Properties predicted by machine learning for known or invented materials (not first-principles results)

According to ML-r²SCAN+U, Ca1 Cr4 Mg4 Na1 O24 Sb1 Si5 (space group I-4c2) has a density of 3.96 g/cm³.
At the ML-r²SCAN shifted to the HSE06 gap level, In2 Mg1 O6 Y2 (space group P-1) shows a predicted onset above band gap of 0.344 eV.
According to ML-r²SCAN+U+rVV10, Br12 Mo1 V2 (space group C2/m) has a predicted least direct gap of 0.54 eV.
According to ML-r²SCAN+U shifted to the HSE06 gap, BeGeUO5 (space group C2/c) has a Abbe number of 31.1.
At the ML-r²SCAN+rVV10 level, Ba4Sr8Sb3P3O3 (space group P-4m2) shows a highest longitudinal phonon frequency at gamma of 353 cm-1.
At the ML-DFT-r2SCAN level, Sc1 Te3 Y1 (space group P6_3cm) shows a size of hydrostatic d of 2.88 pC/N.
At the ML-DFT-r2SCAN level, Al4 Hg1 Rh15 Sc12 Y3 (space group P4/mmm) shows an elastic constant (C44) of 53.3 GPa.
At the ML-DFT-r2SCAN level, In5 Mg1 Rh1 (space group P4/mmm) shows a states at Fermi level of 0.369 per eV per atom.